Task: estimate the ML-HSE06 + SOC result for the In0.625Al0.375As0.25P0.75/In0.1875Al0.375Ga0.4375As0.75Sb0.25 interface on GaAs(001) (remark: this method failed a lab check).
Answer: ΔE_v (In0.625Al0.375As0.25P0.75 relative to In0.1875Al0.375Ga0.4375As0.75Sb0.25) -0.7 eV

Q: What does ML-PBEsol + SOC give for anti-Th3P4-type Nd4Sb3?
A: The resistivity ρ at 300 K is 138 μΩ-cm.

Task: estimate the ML-r²SCAN+rVV10 with HSE06 band edges result for thallium hexachloroplatinate (111) covered by barium fluoride (111).
Answer: ΔE_v (BaF2 relative to Tl2PtCl6) -1.8 eV

Task: estimate the ML-r²SCAN+rVV10 result for strontium hydride iodide (space group P4/nmm, No. 129).
Answer: CBM effective mass 0.5 m_0

Q: What does ML-r²SCAN with HSE06 band edges give for YIr deposited on N-terminated diamond (100) (remark: this method failed a lab check)?
A: The φ_Bn is 3.6 eV.

Task: estimate the ML-r²SCAN with HSE06 band edges result for V3Rh on 6H-SiC(000-1) (remark: this method failed a lab check).
Answer: φ_Bn 1.2 eV

Task: estimate the ML-r2SCAN result for PaSiTa (space group P4/nmm, No. 129).
Answer: E_f -0.5 eV atom⁻¹

Task: estimate the ML-r2SCAN result for Ga6GeIn8Ir3Sr4 (space group P4/mmm, No. 123).
Answer: E_f -0.5 eV atom⁻¹

Q: What does ML-r2SCAN give for As4Be6Ir3La2PtY3 (space group I4/mmm, No. 139)?
A: The shear modulus G is 59 GPa.

Q: What does ML-r²SCAN+rVV10 give for a neutral Te vacancy in Dy4Al28Te7Au7S3 (space group Cmmm) (Te-rich)?
A: The formation enthalpy is 2.8 eV.

Q: What does ML-HSE06 give for BiGa2Na3Te6 (space group R3m, No. 160)?
A: The predicted band-gap energy is 0.8 eV.

Q: What does ML-r²SCAN+rVV10 give for monolayer zirconium disulfide/hafnium (0001)?
A: The ideal work of separation (unrelaxed) is 3.2 J/m².